ML-r2SCAN with HSE06 band edges gives interstitial Si in K2CdSiO4 (space group I-4) (in the growth that favours it most) (remark: further charges may be stable) a defect formation energy with EF halfway between the VBM and CBM of 4.37 eV.

ML-r2SCAN with HSE06 band edges predicts that an In-on-Bi antisite (In_Bi) in perovskite BiInO₃ (space group Pna2₁) (under the most favorable growth conditions for the defect) (remark: further charges may be stable) has a defect formation energy with EF halfway between the VBM and CBM of 0.97 eV.

ML-r2SCAN with HSE06 band edges gives W on Hf's site in RbHfF5 (space group Cmce) (in the growth that favours it most) (remark: further charges may be stable) a defect formation energy with EF halfway between the VBM and CBM of 0.84 eV.

ML-r2SCAN with HSE06 band edges gives H at an interstitial site (Hᵢ) in monoclinic CdGeNa₂SSe₃ (space group Cm) (under the most favorable growth conditions for the defect) (remark: further charges may be stable) a defect formation energy with EF halfway between the VBM and CBM of 1.28 eV.

ML-r2SCAN+rVV10 with HSE06 band edges gives Sb at an interstitial site (Sbᵢ) in trigonal BiI₃ (space group P-31m) (under the most favorable growth conditions for the defect) (remark: further charges may be stable) a defect formation energy with EF halfway between the VBM and CBM of 1.30 eV.

ML-r2SCAN+rVV10 with HSE06 band edges predicts that Al at the Se position (Al_Se) in orthorhombic CsNbSe₃ (space group Cmc2₁) (under the most favorable growth conditions for the defect) (remark: further charges may be stable) has a defect formation energy with EF halfway between the VBM and CBM of 2.23 eV.

an ML model of the study of a defect (r2SCAN, against HSE06's band edges, with one trapped carrier's self-interaction removed) predicts that H at an interstitial site (Hᵢ) in orthorhombic Lu₂O₅Ti (space group Cmcm) (remark: further charges may be stable) has a formation energy of the defect with the Fermi level at mid-gap, under growth conditions that favour it of 0.21 eV.

ML-r2SCAN with HSE06 band edges gives a missing Sr atom (V_Sr) in monoclinic O₄Sr₂Ti (space group P2₁/c) (under the most favorable growth conditions for the defect) (remark: further charges may be stable) a defect formation energy with EF halfway between the VBM and CBM of 0.62 eV.

ML-r2SCAN+rVV10 with HSE06 band edges gives N at the Se position (N_Se) in orthorhombic Ag₇PSe₆ (space group Pmm2) (under the most favorable growth conditions for the defect) (remark: further charges may be stable) a defect formation energy with EF halfway between the VBM and CBM of 2.89 eV.

ML-r2SCAN+rVV10 with HSE06 band edges predicts that a missing Se atom (V_Se) in monoclinic CeLi₂Se₄Y (space group P2/m) (under the most favorable growth conditions for the defect) (remark: further charges may be stable) has a defect formation energy with EF halfway between the VBM and CBM of 0.99 eV.

an ML model of the study of a defect (r2SCAN+rVV10, against HSE06's band edges) gives Mg at an interstitial site (Mgᵢ) in triclinic ordered Sb₂Se₀.₇₅S₂.₂₅ (space group P-1) (remark: further charges may be stable) a formation energy of the defect with the Fermi level at mid-gap, under growth conditions that favour it of 1.17 eV.

ML-r2SCAN+rVV10 with HSE06 band edges predicts that a Zn-on-Ag antisite (Zn_Ag) in tetragonal AgAlSe₄Zn₂ (space group I-42m) (under the most favorable growth conditions for the defect) (remark: further charges may be stable) has a defect formation energy with EF halfway between the VBM and CBM of 0.29 eV.

ML-r2SCAN+rVV10 with HSE06 band edges predicts that P vacancy in HgGa4P4S (space group R3m) (in the growth that favours it most) (remark: further charges may be stable) has a defect formation energy with EF halfway between the VBM and CBM of 2.57 eV.

an ML model of the study of a defect (r2SCAN, against HSE06's band edges) predicts that Te at the Zn position (Te_Zn) in monoclinic As₂O₇SrZn (space group P2₁/c) (remark: further charges may be stable) has a formation energy of the defect with the Fermi level at mid-gap, under growth conditions that favour it of 1.48 eV.

ML-r2SCAN+rVV10 with HSE06 band edges predicts that Gd on Mg's site in MgGa2Se4 (space group P21) (in the growth that favours it most) (remark: further charges may be stable) has a defect formation energy with EF halfway between the VBM and CBM of 0.86 eV.

ML-r2SCAN+rVV10 with HSE06 band edges predicts that Sr at the K position (Sr_K) in orthorhombic AgKTe (space group Pnma) (under the most favorable growth conditions for the defect) (remark: further charges may be stable) has a defect formation energy with EF halfway between the VBM and CBM of 0.79 eV.

an ML model of the study of a defect (r2SCAN, against HSE06's band edges) gives C at the Sb position (C_Sb) in cubic Pt₃Sb₄Zr₃ (space group I-43d) (remark: further charges may be stable) a formation energy of the defect with the Fermi level at mid-gap, under growth conditions that favour it of 4.44 eV.

ML-r2SCAN with HSE06 band edges gives Li at the Sr position (Li_Sr) in trigonal BaO₂Se₂SrZn₂ (space group P3m1) (under the most favorable growth conditions for the defect) (remark: further charges may be stable) a defect formation energy with EF halfway between the VBM and CBM of 1.25 eV.

ML-r2SCAN+rVV10 with HSE06 band edges predicts that a missing Cd atom (V_Cd) in monoclinic Ag₂CdGeS₂Se₂ (space group C2) (under the most favorable growth conditions for the defect) (remark: further charges may be stable) has a defect formation energy with EF halfway between the VBM and CBM of 1.12 eV.

an ML model of the study of a defect (r2SCAN, against HSE06's band edges) predicts that Ba at the C position (Ba_C) in triclinic C₂₂H₂₄Er₂O₁₆ (space group P-1) (remark: further charges may be stable) has a formation energy of the defect with the Fermi level at mid-gap, under growth conditions that favour it of 3.65 eV.

an ML model of the study of a defect (r2SCAN, against HSE06's band edges) predicts that C at an interstitial site (Cᵢ) in tetragonal BaMoO₄ (space group I4₁/a) (remark: further charges may be stable) has a formation energy of the defect with the Fermi level at mid-gap, under growth conditions that favour it of 2.73 eV.

ML-r2SCAN with HSE06 band edges gives interstitial H in Cs2SiTe4 (space group C2/m) (in the growth that favours it most) (remark: further charges may be stable) a defect formation energy with EF halfway between the VBM and CBM of 1.41 eV.

ML-r2SCAN+rVV10 with HSE06 band edges gives a La-on-As antisite (La_As) in monoclinic As₃₅CsLa₇P₅ (space group P2₁/m) (under the most favorable growth conditions for the defect) (remark: further charges may be stable) a defect formation energy with EF halfway between the VBM and CBM of 2.22 eV.

ML-r2SCAN+rVV10 with HSE06 band edges predicts that Ge at the Se position (Ge_Se) in orthorhombic Ag₂SSe₂Sn (space group Cmc2₁) (under the most favorable growth conditions for the defect) (remark: further charges may be stable) has a defect formation energy with EF halfway between the VBM and CBM of 1.52 eV.

ML-r2SCAN+rVV10 with HSE06 band edges gives H at an interstitial site (Hᵢ) in monoclinic Al₂Au₂STe₃ (space group C2) (under the most favorable growth conditions for the defect) (remark: further charges may be stable) a defect formation energy with EF halfway between the VBM and CBM of 1.42 eV.

an ML model of the study of a defect (r2SCAN, against HSE06's band edges) gives H at an interstitial site (Hᵢ) in triclinic Al₂GeO₅ (space group P-1) (remark: further charges may be stable) a formation energy of the defect with the Fermi level at mid-gap, under growth conditions that favour it of 1.03 eV.

ML-r2SCAN with HSE06 band edges gives Al at the Ge position (Al_Ge) in monoclinic As₃Be₂Ge₂P (space group C2) (under the most favorable growth conditions for the defect) (remark: further charges may be stable) a defect formation energy with EF halfway between the VBM and CBM of -0.01 eV.

an ML model of the study of a defect (r2SCAN+rVV10, against HSE06's band edges) predicts that P at the Se position (P_Se) in rhombohedral CsSe₂Y (space group R-3m) (remark: further charges may be stable) has a formation energy of the defect with the Fermi level at mid-gap, under growth conditions that favour it of 1.08 eV.

an ML model of the study of a defect (r2SCAN, against HSE06's band edges, with one trapped carrier's self-interaction removed) gives interstitial Ta in Lu2Hf2O7 (space group C2/m) (remark: further charges may be stable) a formation energy of the defect with the Fermi level at mid-gap, under growth conditions that favour it of 0.85 eV.

ML-r2SCAN with HSE06 band edges predicts that a Li-on-Si antisite (Li_Si) in monoclinic Li₂PbS₂Se₂Si (space group C2) (under the most favorable growth conditions for the defect) (remark: further charges may be stable) has a defect formation energy with EF halfway between the VBM and CBM of 0.86 eV.

ML-r2SCAN with HSE06 band edges gives Mg at the La position (Mg_La) in orthorhombic La₂O₉Se₃ (space group Pnma) (under the most favorable growth conditions for the defect) (remark: further charges may be stable) a defect formation energy with EF halfway between the VBM and CBM of 0.99 eV.

ML-r2SCAN with HSE06 band edges gives Co on Sc's site in BiSc(BO3)2 (space group R-3) (in the growth that favours it most) (remark: further charges may be stable) a defect formation energy with EF halfway between the VBM and CBM of 0.05 eV.